Machine-learning estimates (not first-principles results)

IrSb₃(110)/Y₂O₃(110) interface / ML-r2SCAN+rVV10 (remark: this method failed a lab check) / work of separation: 1.08 J/m²
Mg5Fe2(CO3)8 [P1] / ML-r²SCAN / bulk elastic modulus: 99 GPa
non-crystalline Si-Co-P (39 at.% Co and 9 at.% P, balance Si) / ML-r²SCAN (remark: a learned potential made the glass) / ΔEf: -0.17 eV per atom
Au₉Sn₂Cd₆Zn₃Ca₂ [Pmm2], (111) slab / ML-r²SCAN / work function: 4.03 eV
non-crystalline Se-Ga-La-Ge (14 at.% Ga, 14 at.% La and 10 at.% Ge, balance Se) / ML-r2SCAN+rVV10 (remark: a learned potential made the glass) / ΔEf: -0.79 eV per atom
Nb₂K₄S₁₁ [Pca2₁] / ML-r2SCAN and r2SCAN+rVV10 / static εr: 8.1
Au₂In₇CsO [Cmcm] / ML-r2SCAN, from the Fermi surface / direction-averaged plasma frequency: 3.42 eV
hexagonal MoS₂(0001)/trigonal GeO₂(101̄1) interface / ML-r2SCAN+rVV10 (remark: this method failed a lab check) / work of separation: 0.28 J/m²
KI(100) covered by SrTl(111) / ML-r2SCAN+rVV10 with HSE06 band edges (remark: this method failed a lab check) / Schottky barrier to the conduction band: 0.96 eV
AlGa₃As₄ [P4̄3m], Hf(Ga) center, in the growth that favours it most / ML-r2SCAN with HSE06 band edges (remark: further charges may be stable) / E_form (EF at midgap): 2.02 eV
Co₅YbP₃ [Pnma], (100) slab / ML-LDA / surface energy: 2.34 J/m²
non-crystalline YGeTiON (20.3 at.% Y, 16.5 at.% Ge, 1.5 at.% Ti, 52.5 at.% O and 9.3 at.% N) / ML-r²SCAN (remark: a learned potential made the glass) / formation energy E_f: -2.74 eV per atom
NaSb₃O₄I₂ [Amm2] / ML-r²SCAN / me*: 0.44 m₀
VMg₃O₄ [P6₃/mmc], (202̄1) slab / ML-r²SCAN / ΔE_ads(H₂O) at the r²SCAN level: -1.19 eV
In2Ag2SnGeAu2 [P1] / ML-r²SCAN / G-modulus: 16.4 GPa
Cu₂CdGeSe₄(103)/AlN(101̄0) interface / ML-r2SCAN+rVV10 (remark: this method failed a lab check) / work of separation: 1.19 J/m²